Q: What does ML-r²SCAN+rVV10 give for triclinic Cd24H20BrNSe3 (P1)?
A: The hole effective mass m_p* is 1.27 m_0.